compound & space group & theory & remark & highest optical phonon frequency at Γ [cm⁻¹] \\
\hline
V₂Al₄SrO₁₁ & No. 165 & ML-r²SCAN & without LO-TO splitting & 929 \\
Ba7Sr6Th3Si9O37 & P-6c2 & ML-r²SCAN & without LO-TO splitting & 1038 \\
Be₅Sr₁₀Ra₄Ba₆O₂₅ & No. 2 & ML-r²SCANh & without LO-TO splitting & 876 \\
RbNa5Be8SiO13 & P-1 & ML-r²SCAN & without LO-TO splitting & 1110 \\
CdMo₄Hf₉ & No. 40 & ML-r²SCAN & without LO-TO splitting & 234 \\
AgHf₅Sb₃ & No. 193 & ML-r²SCAN & without LO-TO splitting & 213 \\
C14H20O5 & P21 & ML-r²SCAN & without LO-TO splitting & 3210 \\
CsNa9Al3Sb3As4 & Ibam & ML-r²SCAN+rVV10 & without LO-TO splitting & 365 \\
NiK₂H₄ & No. 139 & ML-r²SCAN & without LO-TO splitting & 1823 \\
AuHgRbS₂ & No. 13 & ML-r²SCAN+rVV10 & without LO-TO splitting & 350 \\
MnZr(AlO3)2 & R-3 & ML-r²SCAN+U & without LO-TO splitting & 758 \\
yttrium gallium borate & No. 19 & ML-r²SCAN & without LO-TO splitting & 1379 \\
Au₄RhRu₂Sn₃Ni₂ & No. 225 & ML-r²SCAN & without LO-TO splitting & 223 \\
NiMg5F12 & P-1 & ML-r²SCAN+U+rVV10 & without LO-TO splitting & 562 \\
Gd₂SrO₄ & No. 62 & ML-r²SCAN+U & without LO-TO splitting & 603 \\
C₁₂H₁₄Cl₂N₂OS & No. 2 & ML-r²SCAN+rVV10 & without LO-TO splitting & 3240 \\
hafnium pyroarsenate & No. 83 & ML-r²SCAN & without LO-TO splitting & 1013 \\
AcYH2C2O8 & P1 & ML-r²SCAN & without LO-TO splitting & 3328 \\
Th₂N₂Se & No. 139 & ML-r²SCANh & without LO-TO splitting & 551 \\
SnAl₂O₄F₂ & No. 62 & ML-r²SCAN & without LO-TO splitting & 857 \\
Cs₂PtC₂H₂ & No. 2 & ML-r²SCANh & without LO-TO splitting & 3019 \\
scandium(III) telluride & No. 163 & ML-r²SCAN & without LO-TO splitting & 265 \\
Mn₂Ho₂O₇ pyrochlore & - & ML-r²SCAN+rVV10 & without LO-TO splitting & 712 \\
ZnCu₂Zr & No. 225 & ML-r²SCAN & without LO-TO splitting & 221 \\
PtNbTa₂ & No. 131 & ML-r²SCAN & without LO-TO splitting & 266 \\
Mg₂AlB₃Pb₂O₁₂ & No. 148 & ML-r²SCAN & without LO-TO splitting & 1200 \\
Na2Sn2S3 & Cm & ML-r²SCAN+rVV10 & without LO-TO splitting & 315 \\
W₂RhTlAl₂LuO₁₃ & No. 1 & ML-r²SCANh & without LO-TO splitting & 888 \\
lithium hexafluorohafnate & No. 136 & ML-r²SCAN0 & without LO-TO splitting & 651 \\
Ir₄Ga₃AlSe₃O₉ & No. 160 & ML-r²SCAN & without LO-TO splitting & 743 \\
MnPoO₄ & No. 13 & ML-r²SCANh & without LO-TO splitting & 680 \\
Na₃BiSiO₇C & No. 11 & ML-r²SCAN & without LO-TO splitting & 1543 \\